Estimates from a network trained on simulations:

* TbMg (110)/manganese aluminum (001): ML-r2SCAN+rVV10 (remark: this method failed a lab check) interface separation energy 2.7 J/m²
* dicobalt silicide (001)/lithium hexafluorozirconate (10-10): ML-r2SCAN+rVV10 (remark: this method failed a lab check) interface separation energy 0.4 J/m²
* V3S (110)/MgPd (100): ML-r2SCAN+rVV10 (remark: this method failed a lab check) interface separation energy 3.1 J/m²
* Fd-3m MgCu2(100) on P4mm BaTiO3(100), fit 2: ML-r2SCAN+rVV10 (remark: this method failed a lab check) interface separation energy 1.9 J/m²
* tantalum carbide (100)/antimony (0001): ML-r2SCAN+rVV10 (remark: this method failed a lab check) interface separation energy 0.8 J/m²
* platinum (110)/silver selenate (011): ML-r2SCAN+rVV10 (remark: this method failed a lab check) interface separation energy 1.7 J/m²
* zirconium disulfide (0001)/MgO2H2 (0001): ML-r2SCAN+rVV10 (remark: this method failed a lab check) interface separation energy 0.3 J/m²
* Fm-3m Co(111) on Pm-3m LuMg(100): ML-r2SCAN+rVV10 (remark: this method failed a lab check) interface separation energy 3.4 J/m²
* lead selenide (110)/scandium arsenide (100): ML-r2SCAN+rVV10 (remark: this method failed a lab check) interface separation energy 0.7 J/m²
* dysprosium dihydride (111)/silica (100) [P4_12_12]: ML-r2SCAN+rVV10 (remark: this method failed a lab check) interface separation energy 2.6 J/m²
* lanthanum oxyselenide (01-11)/lead zirconate (001): ML-r2SCAN+rVV10 (remark: this method failed a lab check) interface separation energy 1.5 J/m²
* lanthanum hexaboride (111)/zinc selenide (110): ML-r2SCAN+rVV10 (remark: this method failed a lab check) interface separation energy 0.6 J/m²
* bismuth oxychloride (001)/tetragonal hafnium oxide (001): ML-r2SCAN+rVV10 (remark: this method failed a lab check) interface separation energy 0.4 J/m²
* zirconium carbide (100)/Hf3AlN (010): ML-r2SCAN+rVV10 (remark: this method failed a lab check) interface separation energy 3.5 J/m²
* NaInSe2 (10-14)/barium fluoride (110), lattice match 2: ML-r2SCAN+rVV10 (remark: this method failed a lab check) interface separation energy 0.5 J/m²
* potassium hexafluorosilicate (110)/Ag2SiSe3 (010) [Cc]: ML-r2SCAN+rVV10 (remark: this method failed a lab check) interface separation energy 0.2 J/m²
* RbDyO2 (10-14)/orthorhombic cesium lead bromide (010): ML-r2SCAN+rVV10 (remark: this method failed a lab check) interface separation energy 0.7 J/m²
* AuSn (10-11)/Ba3In2O6 (001): ML-r2SCAN+rVV10 (remark: this method failed a lab check) interface separation energy 0.9 J/m²
* lithium (110)/Ti2InN (10-10): ML-r2SCAN+rVV10 (remark: this method failed a lab check) interface separation energy 1.4 J/m²
* titanium silicon carbide (0001)/potassium sulfate (001): ML-r2SCAN+rVV10 (remark: this method failed a lab check) interface separation energy 0.7 J/m²
* zirconium disilicide (021)/LaCuO2 (01-12): ML-r2SCAN+rVV10 (remark: this method failed a lab check) interface separation energy 1.2 J/m²
* silicon ditelluride (10-10)/potassium hydride (100): ML-r2SCAN+rVV10 (remark: this method failed a lab check) interface separation energy 0.2 J/m²
* chromium monoboride (010)/nickel monoaluminide (110), lattice match 2: ML-r2SCAN+rVV10 (remark: this method failed a lab check) interface separation energy 4.1 J/m²
* Pm-3m TlBr(100) on Fd-3m ZnGa2O4(100): ML-r2SCAN+rVV10 (remark: this method failed a lab check) interface separation energy 0.7 J/m²